| Formula | Symmetry | Case | Functional | Remark | Result |
|---|---|---|---|---|---|
| Mn2Tc6CN4 | Cmcm, No. 63 | - | ML-r2SCAN meta-GGA | - | bulk elastic modulus 290 GPa |
| NaU3O8 | P-62m, No. 189 | Na vacancy (V_{Na}) diffusion, ion charge: 1, path: the easiest | ML-r2SCAN on a learned potential's paths | - | migration energy barrier 1.4 eV |
| interface of La0.5Bi0.5Lu0.5Y0.5O3 with KNbO3, coherently strained to (001)-oriented PbHfO3 | - | - | an ML model of a dielectric-dependent hybrid+SOC | this method failed a lab check | E_v(La0.5Bi0.5Lu0.5Y0.5O3) - E_v(KNbO3) 0.6 eV |
| Ac2ONF | P3m1 | - | ML-r2SCAN meta-GGA | without LO-TO splitting | highest phonon wavenumber at q = 0 (without LO–TO splitting) 453 cm⁻¹ |
| Fm-3m NaF(100) on Fm-3m NaF(100), fit 2 | - | - | ML-r2SCAN+rVV10 with HSE06 band edges | - | E_v(film) - E_v(substrate) 0.0 eV |
| amorphous Ge14As14Te72 | - | - | ML-r2SCAN with HSE06's shift | a learned potential made the glass; this method failed a lab check | estimated Tauc optical gap 0.6 eV |
| amorphous Sn79Si14In7 oxide | - | - | ML-r2SCAN with HSE06's shift | a learned potential made the glass; this method failed a lab check | estimated Tauc optical gap 2.5 eV |
| amorphous Si24Sb14Se36Te26 | - | - | ML-r2SCAN+D3 | a learned potential made the glass | estimated band gap excluding tail states 1.7 eV |
| Ti2AlCu9Ge3 | Cmce, No. 64 | - | ML-r2SCAN meta-GGA | - | bulk elastic modulus 143 GPa |
| interface of PbTiO3 with KxAg1−xTaO3 (x = 0.5), coherently strained to (001)-oriented NdGaO3 | - | - | an ML model of a dielectric-dependent hybrid+SOC | this method failed a lab check | E_v(PbTiO3) - E_v(K0.5Ag0.5TaO3) 0.9 eV |
| HfZrON2 | I4mm, No. 107 | - | ML-r2SCAN meta-GGA | - | electronic part of the relative permittivity at the r²SCAN level 5.0 |
| Sr6AuN (5 1 -1) | C2/m, No. 12 | - | ML-r2SCAN+rVV10 | - | E_vac − E_F 2.7 eV |
| Fe4Co6Cu2Pt3Se8S12 | P31m, No. 157 | - | ML-r2SCAN meta-GGA | - | electron-phonon resistivity at 300 K 85 μΩ·cm |
| Al7Ga8Rh16W | Fm-3m | (331) surface | ML-r2SCAN+rVV10 | - | surface energy γ 2.1 J m-2 |
| Ag | - | dilute Ho solute | ML-r2SCAN meta-GGA | - | solution energy referenced to the solute's elemental chemical potential -0.5 eV |
| C6H4ClAu2N5 | Cc, No. 9 | - | ML-r2SCAN+rVV10 | - | ΔH_f 0.1 eV atom⁻¹ |
| YZr12In3 | P4/mmm | neutral Y vacancy, Y-rich | ML-r2SCAN meta-GGA | - | ΔE_f 2.4 eV |
| TaNi2Ga on BAs(001) | - | - | ML-r2SCAN with HSE06 band edges | this method failed a lab check | Φ_Bn 1.3 eV |
| In0.6875Al0.3125As0.25Sb0.75/AlSb on InP(001) | - | - | ML-HSE06+SOC | this method failed a lab check | E_c(AlSb) - E_c(In0.6875Al0.3125As0.25Sb0.75) 0.2 eV |
| IrO2(110) contact to WSSe monolayer (Se side down) | - | - | ML-r2SCAN+rVV10 | - | unrelaxed work of adhesion 0.5 J m-2 |
| interface of CaSnO3 with LaScO3, coherently strained to (001)-oriented La0.5Y0.5ScO3 | - | - | an ML model of a dielectric-dependent hybrid+SOC | this method failed a lab check | E_c(LaScO3) - E_c(CaSnO3) 2.3 eV |
| SrAl2SiO5 | I212121 | - | ML-HSE06 hybrid DFT | - | estimated band-gap energy 3.4 eV |
| P | R-3m | dilute Cr solute | ML-r2SCAN+rVV10 | - | solution energy referenced to the solute's elemental chemical potential 0.0 eV |
| Ba2BiSbO6(01-12)/YCrO3(100) interface | - | - | ML-r2SCAN+rVV10 | this method failed a lab check | separation work 1.5 J m-2 |
| Mg2Pt3Au | Pm, No. 6 | - | ML-r2SCAN meta-GGA | - | ΔH_f -0.7 eV atom⁻¹ |
| AgMg(110) on PbF2(110) (fluorite structure) | - | - | ML-r2SCAN+rVV10 | this method failed a lab check | ideal work of separation (W_sep) 0.9 J m-2 |
| Td-WTe2 contact to PtSe2 monolayer | - | - | ML-r2SCAN+rVV10 with HSE06 band edges | this method failed a lab check | Φ_Bn 0.7 eV |
| As4Te6 (1 1 0) | I-4, No. 82 | - | ML-r2SCAN+rVV10 | - | ionization energy 5.0 eV |
| InAgSn | Cmmm, No. 65 | - | ML-r2SCAN+rVV10 | - | bulk elastic modulus 64 GPa |
| K6MgCl8 | Cmce, No. 64 | - | ML-G0W0 with spin-orbit coupling | - | estimated band-gap energy 8.1 eV |
| ScNb3O6 | P6322 | - | ML-r2SCAN meta-GGA | - | estimated band-gap energy 1.4 eV |
| VO(PO4) | P2_1/c, No. 14 | - | ML-r2SCAN+rVV10 | without LO-TO splitting | highest phonon wavenumber at q = 0 (without LO–TO splitting) 1199 cm⁻¹ |